Estimates, from a fitted model

# ML-estimated transverse sound velocity [km·s⁻¹]; ML-estimated total thermal conductivity [W m⁻¹ K⁻¹]
Ag₃As₀.₅Bi₀.₅Se₃ 1.14 0.198
C0.9Hf0.1 5.3 35.4
Li₂.₉Ag₀.₁SbS₄ 2.23 2.52
K₂LiSe₄Ta 1.31 0.86
P3Bi7O18 2.19 1.52
Er₀.₉₅Tm₀.₀₅ 1.80 9.2
Cu₂.₈₄Ag₀.₁₆SbSe₄ 1.97 2.01
AlOTi₂ 4.50 22.7
Na₂Te₃ 1.39 0.87
Rb3GeSe3 1.52 0.71
Fe2.68Mn0.3O4 3.63 6.8
O₇Sm₃Ta 3.16 1.18
Ti3BOP 5.1 11.4
Al₅La₃O₁₂ 3.97 6.8
Cmc2₁ BaSb₂SrZn 2.01 0.91
Sr2Y2Cu2Mn4O15 3.85 2.22